ML-r2SCAN+rVV10 with HSE06 band edges predicts that a fluorine-on-sulfur substitution in Cu1 S3 Sb1 (R-3) (at the defect's most favorable μ limit) (remark: further charges may be stable) has an E_form (E_F at midgap) of 0.65 eV.
ML-r2SCAN with HSE06 band edges gives a fluorine-on-oxygen substitution in Li7 O6 Ta1 (R3) (at the defect's most favorable μ limit) (remark: further charges may be stable) an E_form (E_F at midgap) of -0.33 eV.
ML-r2SCAN with HSE06 band edges gives an iodine-on-sulfur substitution in Ca3 S2 Se1 (P-3m1) (at the defect's most favorable μ limit) (remark: further charges may be stable) an E_form (E_F at midgap) of -0.66 eV.
an ML model of the study of a defect (r2SCAN+rVV10, against HSE06's band edges, with one trapped carrier's self-interaction removed) gives a phosphorus-on-sulfur substitution in Cd2 S3 Zn1 (Cc) (remark: further charges may be stable) a defect formation energy at mid-gap under the most favorable growth conditions of 1.08 eV.
ML-r2SCAN with HSE06 band edges gives interstitial H in BeGaBO4 (R-3) (in the growth that favours it most) (remark: further charges may be stable) an E_form (E_F at midgap) of 1.25 eV.
ML-r2SCAN+rVV10 with HSE06 band edges gives hydrogen in an interstitial position in Se1 Te1 (P1) (at the defect's most favorable μ limit) (remark: further charges may be stable) an E_form (E_F at midgap) of 1.47 eV.
ML-r2SCAN+rVV10 with HSE06 band edges gives Re on Mo's site in MoTe2 (R3m) (in the growth that favours it most) (remark: further charges may be stable) an E_form (E_F at midgap) of 0.70 eV.
an ML model of the study of a defect (r2SCAN, against HSE06's band edges) predicts that interstitial Ir in Ra3BeS4 (R-3c) (remark: further charges may be stable) has a defect formation energy at mid-gap under the most favorable growth conditions of 2.66 eV.
ML-r2SCAN+rVV10 with HSE06 band edges predicts that an indium-on-radium antisite defect in Ba2 In2 P4 Ra1 (C2/m) (at the defect's most favorable μ limit) (remark: further charges may be stable) has an E_form (E_F at midgap) of 0.87 eV.
ML-r2SCAN with HSE06 band edges gives an oxygen-on-titanium substitution in Al2 Cu2 Te3 Ti1 (C2) (at the defect's most favorable μ limit) (remark: further charges may be stable) an E_form (E_F at midgap) of 2.94 eV.
ML-r2SCAN with HSE06 band edges gives a calcium self-interstitial in Ca4 O10 Zr3 (Fmm2) (at the defect's most favorable μ limit) (remark: further charges may be stable) an E_form (E_F at midgap) of -0.65 eV.
ML-r2SCAN+rVV10 with HSE06 band edges gives a nitrogen-on-phosphorus substitution in Ba1 P3 (C2/m) (at the defect's most favorable μ limit) (remark: further charges may be stable) an E_form (E_F at midgap) of 1.40 eV.
an ML model of the study of a defect (r2SCAN+rVV10, against HSE06's band edges, with one trapped carrier's self-interaction removed) gives a vanadium-on-zinc substitution in Cd3 Te4 Zn1 (I-42m) (remark: further charges may be stable) a defect formation energy at mid-gap under the most favorable growth conditions of 0.99 eV.
an ML model of the study of a defect (r2SCAN, against HSE06's band edges) gives iron in an interstitial position in barium orthotitanate (Ba2TiO4) (I4/mmm) (remark: further charges may be stable) a defect formation energy at mid-gap under the most favorable growth conditions of 0.84 eV.
ML-r2SCAN+rVV10 with HSE06 band edges gives a sulfur-site vacancy in Na2 Pd3 S4 (Fddd) (at the defect's most favorable μ limit) (remark: further charges may be stable) an E_form (E_F at midgap) of 1.43 eV.
ML-r2SCAN with HSE06 band edges gives a silicon-site vacancy in Ba1 Na2 S4 Si1 (I222) (at the defect's most favorable μ limit) (remark: further charges may be stable) an E_form (E_F at midgap) of 1.55 eV.
an ML model of the study of a defect (r2SCAN, against HSE06's band edges) gives potassium in an interstitial position in beryllium hydroxide (Be(OH)2) (P212121) (remark: further charges may be stable) a defect formation energy at mid-gap under the most favorable growth conditions of 3.45 eV.
an ML model of the study of a defect (r2SCAN+rVV10, against HSE06's band edges) predicts that interstitial H in SnSbBS4 (P21) (remark: further charges may be stable) has a defect formation energy at mid-gap under the most favorable growth conditions of 1.17 eV.
ML-r2SCAN+rVV10 with HSE06 band edges predicts that Sn on Ba's site in BaMgSnS4 (P1) (in the growth that favours it most) (remark: further charges may be stable) has an E_form (E_F at midgap) of 0.61 eV.
ML-r2SCAN with HSE06 band edges predicts that a zinc-site vacancy in Mg3 Se4 Zn1 (P-43m) (at the defect's most favorable μ limit) (remark: further charges may be stable) has an E_form (E_F at midgap) of 1.83 eV.
an ML model of the study of a defect (r2SCAN+rVV10, against HSE06's band edges) predicts that a tin-on-lanthanum substitution in Al2 As3 La1 (Cc) (remark: further charges may be stable) has a defect formation energy at mid-gap under the most favorable growth conditions of 1.02 eV.
an ML model of the study of a defect (r2SCAN, against HSE06's band edges) predicts that copper in an interstitial position in Ba4 O10 Ti3 (Fmm2) (remark: further charges may be stable) has a defect formation energy at mid-gap under the most favorable growth conditions of 2.39 eV.
an ML model of the study of a defect (r2SCAN, against HSE06's band edges) predicts that hydrogen in an interstitial position in boron carbide (B4C) (Cm) (remark: further charges may be stable) has a defect formation energy at mid-gap under the most favorable growth conditions of 2.37 eV.
ML-r2SCAN with HSE06 band edges predicts that an antimony-on-germanium substitution in orthorhombic CaGe2O5 (at the defect's most favorable μ limit) (remark: further charges may be stable) has an E_form (E_F at midgap) of -0.37 eV.